Machine-learning estimates, not calculations

estimated r2SCAN+rVV10 gives fcc Co(110) covered by Nb₅B₆(010) a W_sep of 4.21 J m⁻².

estimated r2SCAN+rVV10 gives P41212 SiO2(101) on R-3m CuAlO2(11-20) a W_sep of 1.41 J m⁻².